{"formula": "Ca5FeSe6", "sg": "#12", "xc": "ML-HSE06", "predicted energy band gap [eV]": 2.7}
{"formula": "Al3TlMoN3O17", "sg": "#14", "xc": "ML-r²SCAN", "shear modulus [GPa]": 25}
{"formula": "Ca2Cd2Sb3", "sg": "#12", "xc": "ML-r2SCAN+rVV10", "remark": "without LO-TO splitting", "highest optical phonon frequency at Γ [cm⁻¹]": 211}
{"formula": "melt-quenched amorphous 60.4HfO2·17.7SiO2·17.7ZrO2·4.2Al2O3", "xc": "ML-r2SCAN with HSE06's shift", "remark": "a learned potential made the glass; this method failed a lab check", "predicted Tauc bandgap Eg [eV]": 5.5}
{"formula": "In0.4375Ga0.5625Sb/In0.1875Al0.8125Sb on InP0.5625Sb0.4375(110)", "xc": "ML-HSE06 with spin–orbit coupling", "remark": "this method failed a lab check", "conduction band offset ΔEc (positive if lower in In0.4375Ga0.5625Sb) [eV]": 0.6}
{"formula": "La10Zn3Bi3Sb4Au4", "sg": "#164", "xc": "ML-r²SCAN", "heat of formation [eV atom⁻¹]": -1.1}
{"formula": "La6Ta2Co3Sn12Pd6Rh4", "sg": "I-4m2", "xc": "ML-r²SCAN", "predicted energy band gap [eV]": 0.0}
{"formula": "CdSe", "sg": "#154", "xc": "ML-HSE06", "ε∞": 7.5}
{"formula": "La6Zn4Ag7Ir7", "sg": "#15", "xc": "ML-r²SCAN", "predicted energy band gap [eV]": 0.0}
{"formula": "amorphous Lu46Ni26Si21Ga7 oxide", "xc": "ML-r2SCAN+rVV10", "remark": "a learned potential made the glass", "Young's modulus E [GPa]": 104}
{"formula": "Li2CaUSe4", "sg": "#10", "case": "neutral selenium vacancy defect, Se-rich conditions", "xc": "ML-r2SCAN+rVV10", "E_f [eV]": 3.8}
{"formula": "Th2SiC", "sg": "#194", "case": "Si_Th + Th_Si antisite pair, charge: 0", "xc": "ML-r²SCAN", "defect formation energy E_form of a closely spaced antisite pair [eV]": 5.0}